Estimated by a model fitted to DFT

Heusler Co₂MnSn(100) on a hexagonal perovskite Ba₅Nb₄O₁₅(0001) substrate by estimated r2SCAN+rVV10 (remark: this method failed a lab check: work of separation) → work of separation per unit area 1.24 J/m²
marcasite-type NiSb₂(010) on a perovskite YScO₃(100) substrate by estimated r2SCAN+rVV10 (remark: this method failed a lab check: work of separation) → work of separation per unit area 0.88 J/m²